Machine-learning estimates, not calculations

Within ML-r2SCAN+rVV10, LaRh2(110) (Fd-3m) grown on Ti2AlN(0001) (P63/mmc) is found to have a work of interfacial separation of 4.45 J m-2.
Within ML-r2SCAN+rVV10, MoO2(010) covered by Cu3Au(111) (remark: this method has passed no lab check, and failed one on pairs that react) is found to have a work of separation (WoS) of 1.09 J m-2.
Within ML-r2SCAN+rVV10, Li(110) (Im-3m) grown on CsCuO(100) (Cmcm) (remark: this method failed a lab check: work of separation) is found to have a work of interfacial separation of 0.73 J m-2.
Within ML-r2SCAN+rVV10, C(100) (Fd-3m) grown on Sr3Sn2O7(100) (Cmcm) is found to have a work of interfacial separation of 1.58 J m-2.